# A fitted model's guesses (not calculations)

Within ML-r2SCAN with HSE06's shift, amorphous Al2O3-BaO-SiO2-Lu2O3 (27.5 mol% BaO, 27.5 mol% SiO2 and 10.9 mol% Lu2O3, balance Al2O3) (remark: a learned potential made the glass; this method failed a lab check) is found to have a predicted Tauc gap of 5.76 eV.

melt-quenched amorphous Ta<sub>0.6</sub>Sc<sub>0.32</sub>Ti<sub>0.05</sub>Si<sub>0.03</sub>O<sub>2.14</sub> was studied in ML-r2SCAN with HSE06's shift (remark: a learned potential made the glass; this method failed a lab check), where its predicted Tauc gap equals 4.68 eV.

Within ML-r2SCAN with HSE06's shift, melt-quenched amorphous AlSiO<sub>x</sub>N<sub>y</sub> (Al:Si = 91:9, O:N = 50:50) (remark: a learned potential made the glass; this method failed a lab check) is found to have a predicted Tauc gap of 4.35 eV.

melt-quenched amorphous SiZrBO<sub>x</sub>N<sub>y</sub> (Si:Zr:B = 67:28:5, O:N = 16:84) was studied in ML-r2SCAN with HSE06's shift (remark: a learned potential made the glass; this method failed a lab check), where its predicted Tauc gap equals 3.40 eV.